ML-DFT-r2SCAN gives the orthorhombic Sr$_3$Mg$_2$CuH$_{11}$(001) surface in Cmcm, No. 63 an estimated band gap energy at the crystal face of 2.23 eV.